For comparison, Na2Cr3Eu2Se2O17 has an ML-estimated volume per atom of 13.68 Å³ per atom.
Ta2Tl4Se1.1S9.9 (ML-estimated fundamental band gap: 1.14 eV)
CdLu2O4 has an ML-estimated highest optical phonon frequency of 76.0 meV at room temperature.
Ba3IO2F has an ML-estimated atomic volume of 25.7 Å³.
Hint: Dy2Se3 has an ML-estimated bulk modulus K of 75 GPa.
Al2MgSe4 possesses an ML-estimated modulus of compression of 41.1 gigapascals.
Be13Cr    ML-estimated formation enthalpy    -0.14 eV atom⁻¹
In WS0.79Se1.21 the ML-estimated band gap E_g is 1.76 eV at room temperature.
PtNb / ML-estimated bulk modulus / 270 GPa
# room-temperature ML-estimated bulk modulus K for Ag1.99Te0.85S0.15
value = '67 gigapascals'
- Y4Fe(SbSe5)2: ML-estimated fundamental band gap ~ 0.98 eV
Under ambient conditions, Hg2Tl11Br12Cl9 has an ML-estimated enthalpy of formation ΔH_f of -0.87 eV/atom.
NdO2, ML-estimated high-frequency dielectric constant: 4.64 (RT)
Figure 3. Structure of Sb0.17Bi0.83SeI, whose ML-estimated band gap E_g is 1.65 electron volts.
# ML-estimated band gap of Cr5KSe8: 0.58 electronvolts
entry: WMoV | ML-estimated Young's modulus | 324 GPa